Estimated by a model fitted to DFT

## 4H-SiC, Sr on the C sublattice next to the Cl interstitial
ML-HSE06 results
E_B (neutral): 3.09 eV

## B3 aluminium arsenide, complex formed by vanadium at an interstitial site and a Ta atom occupying an Al lattice site
ML-predicted DFT-HSE06 results
binding energy of the complex ((Ta_Al–vanadium_i)^• from Ta_Al^× + vanadium_i^•, positive = bound): 0.68 eV

## ferroelectric orthorhombic HfO2, Ta in place of one Hf atom beside substitutional As on the O sublattice
ML-predicted HSE06 results
complex binding energy for total charge -1: 0.63 eV

## alpha-Al2O3 (R-3c), complex of the Sn-on-Al substitution and the O_i defect at nearest-neighbour separation
ML-HSE06 results
remark: shallow levels aren't counted
thermodynamic charge transition level (+2/+1) from the valence band: 0.89 eV

## zinc-blende SiGe (F-43m), Al on Ge's site next to interstitial Fe, an ordered alloy
surrogate HSE06 results
binding energy of the 0 complex: 0.6 eV

## rhombohedral LaAlO3 (R-3c), Cl_i interstitial beside substitutional Si on the O sublattice
surrogate HSE06 results
remark: shallow levels aren't counted
energy of the +5/+3 transition above the valence band top: 2.07 eV

## HfZrO4 (Pc), F_i interstitial beside S on the O site, an ordered alloy
surrogate HSE06 results
binding energy (positive if they attract) (between neutral defects): 1.26 eV

## wurtzite AlN, Fe_Al-O_i pair
ML-estimated HSE06 results
remark: shallow levels aren't counted
transition level below conduction band (+1/0): 4.93 eV

## rutile SnO2 (P42/mnm), Y on Sn's site next to interstitial vanadium (V, which isn't a vacancy)
ML-DFT-HSE06 results
remark: shallow levels aren't counted
(+/0) charge transition level above the VBM: 2.74 eV

## bulk 2H-MoS2, Be on Mo's site next to C on S's site
ML-predicted HSE06 results
pair binding energy (Be_Mo(-1) + C_S(0) → Be_Mo–C_S(-1)): 0.93 eV

## beta-Ga2O3 (C2/m), H at an interstitial site in the first coordination shell of substitutional Na on the Ga site
surrogate HSE06 results
energy lowering upon pairing, Na_Ga(0) + H_i(+1) → Na_Ga–H_i(+1): 0.83 eV

## zinc-blende InP (F-43m), nearest-neighbour configuration of O substituting for P and a single Cu interstitial
estimated HSE06 results
binding energy (positive if they attract) (between neutral defects): 0.67 eV

## HfSiO4 (I41/amd), As at a site normally held by Hf directly beside the H_i defect
ML-HSE06 results
neutral complex dissociation energy: 4.31 eV

## InGaZnO4 (P2/m), Al on Ga's site next to Mg on Ga's site, an ordered alloy
surrogate HSE06 results
binding energy in the neutral charge state: 0.06 eV

## c-BN, substitutional B on the N site directly beside the Ga_B substitutional defect
estimated HSE06 results
remark: shallow levels aren't counted
ε(+2/+1) measured down from the conduction band edge: 5.19 eV

## diamond cubic Si, interstitial Mn directly beside the V_Si defect
surrogate HSE06 results
binding energy of the neutral pair: 3.11 eV